Surrogate-model predictions for known or invented materials (not first-principles results).

The (112) facet of intermetallic Na8Cd (I4/mmm) was studied in ML-r²SCAN, where its WF equals 2.70 eV. Li at the Sr position (Li_Sr) in Sr2RhTaO6 (strontium rhodium tantalum oxide) (I4/m) (in the growth that favours it most) was studied in ML-r2SCAN with HSE06 band edges (remark: further charges may be stable), where its midgap formation energy equals 0.72 eV. BiCu3Te3 (R-3) was studied in ML-r²SCAN, where its low-frequency dielectric constant equals 52.0. Within ML-r²SCAN, Sr as a dilute alloying solute in lanthanum metal (Fm-3m) is found to have a dissolution energy from the elemental solute of 0.47 eV. Rb3K(O2)4 (Cm) was studied in ML-r²SCAN, where its bulk modulus B_0 equals 19.6 GPa. Within ML-HSE, the (0001) surface of La2AlGaSi4S12 (P3) (from the bulk band edges) is found to have a valence band maximum below the vacuum level of 6.43 eV. Within an ML model of a learned potential, amorphous Si0.65La0.19Al0.16O0.912N0.608 is found to have a volumetric mass density of 3.63 g/cc. Ir(111) deposited on B-type pentoxide-structured Nb2O5(111) was studied in ML-r2SCAN+rVV10 with HSE06 band edges, where its electron injection barrier equals 0.91 eV. Within ML-r²SCAN, CaSi9BC6N3 (P-1) is found to have a ΔE_f of -0.53 eV/atom. Within ML-r²SCAN, a-SiO2/(Mg,Be)O_x/a-HfO2 (Mg:Be = 75:25 in the interlayer) (remark: a learned potential made the glass; this method failed a lab check; the HfO2 is largely crystalline) is found to have a ΔV_T of -0.259 V. Within ML-HSE, the (010) facet of LaDy3Th2S10 (lanthanum dysprosium thorium sulfide) (Cm) (from the bulk band edges) (remark: 4f levels left out) is found to have a valence band maximum below the vacuum level of 6.05 eV. The (001) surface of ZnPSbO4 (Imma) was studied in ML-r2SCAN+U, where its valence band maximum below the vacuum level equals 5.82 eV. Within ML-r²SCAN, HfNb6Mo3SO25 (C2/m) is found to have an effective mass of electrons of 1.09 m_e. amorphous Mo62Ti38 was studied in ML-r²SCAN (remark: a learned potential made the glass), where its formation energy E_f equals 0.16 eV/atom. Within ML-r²SCAN, Ag2Sc3S3 (silver scandium sulfide) (I4/mmm) is found to have a ΔE_f of -1.42 eV/atom. The (10-1) facet of BaV2P2O10 (P21) (from the bulk band edges) was studied in ML-r²SCAN, where its valence band maximum below the vacuum level equals 6.23 eV. Al(001) deposited on WSi-terminated W5Si3-structured W5Si3(110) was studied in ML-r2SCAN+rVV10 (remark: this method failed a lab check), where its reversible work per unit area to separate the interface into two free surfaces equals 3.63 J m⁻². Within ML-r2SCAN, without spin-orbit coupling, over all directions, Al4Ga8Ge3N6O3 (P63/mmc) is found to have an effective mass of electrons of 0.229 m_e. Within ML-r2SCAN with HSE06 band edges, an YZn12 contact to GaN(000-1) (remark: this method failed a lab check) is found to have an electron injection barrier of 1.27 eV. Within ML-r²SCAN, the Al_Ta + Ta_Al antisite pair in aluminium tantalate (Pnc2) (charge: 0) is found to have an antisite pair formation energy (nearby sites) of 1.11 eV. Within ML-r²SCAN, intermetallic MnNi5In6 (Cmmm) is found to have a ΔE_f of -0.12 eV/atom. Within ML-r²SCAN, the Lu3Zn/a-SiO2 interface (remark: a learned potential made the glass; this method failed a lab check) is found to have a WF_eff of 3.36 eV. Ag3TlRh2(SO4)6 (P-1) was studied in ML-HSE, where its predicted VBM–CBM gap equals 2.41 eV. Within ML-r2SCAN+rVV10, Li2AgCuBr4 (lithium silver copper bromide) (Pmn21) is found to have an effective mass of electrons of 0.34 m_e. Sm on La's site in Ba2LaBiO6 (C2/m) (in the growth that favours it most) was studied in ML-r2SCAN with HSE06 band edges (remark: further charges may be stable), where its midgap formation energy equals 0.05 eV. The (001) facet of Ni2ScO2(BO3) (Pbam) was studied in ML-r2SCAN+U, where its E_surf equals 1.29 J m⁻². Within ML-r²SCAN, the (130) surface of ThZr2C3 (Immm) is found to have an E_surf of 1.33 J m⁻². intermetallic Nb6OsPt (Pm-3) was studied in ML-r2SCAN+D4, where its predicted VBM–CBM gap equals 0.00 eV. Within ML-r²SCAN, Nb5Au4Si4 (niobium gold silicide) (I4/m) is found to have a ΔE_f of -0.44 eV/atom. Within ML-r²SCAN, the (121) facet of LiPbGaO4 (lithium lead gallium oxide) (Imma) is found to have a valence band maximum below the vacuum level of 6.42 eV. intermetallic Mg2Ru (Fd-3m) was studied in ML-GGA-PBEsol, where its elastic shear modulus equals 47.8 GPa. Within ML-r2SCAN+rVV10, the (001) facet of K2WS4 (potassium tungsten sulfide) (Pnma) (from the bulk band edges) is found to have a valence band maximum below the vacuum level of 5.26 eV.